Neural-network predictions for materials that may not exist:

Calculations on Na5Cu5Se2F9 in P63/mmc with ML-r²SCAN yield a R(450 nm) of 11.9 %. Calculations on Sc2OS2 in Cmc21 with ML-r²SCAN yield a single-crystal elastic constant C12 of 61 GPa. With ML-HSE06+SOC, we obtain for Zn0.5Cd0.5Se/In0.25Al0.75As0.75Sb0.25 on InP(001) an estimated bandgap of Zn0.5Cd0.5Se of 1.73 eV. Calculations on LaPdRuB2 in I-4m2 with ML-r²SCAN yield a single-crystal elastic constant C13 of 74 GPa.